{"formula": "TiSe₂–SnSe₂ monolayer interface", "xc": "ML-r2SCAN+rVV10", "unrelaxed work of separation W_sep [J m-2]": 0.2}
{"formula": "amorphous Sb56Y29Sr15 oxynitride with 5% N", "xc": "ML-HSE06", "remark": "a learned potential made the glass", "estimated gap with tail states [eV]": 3.6}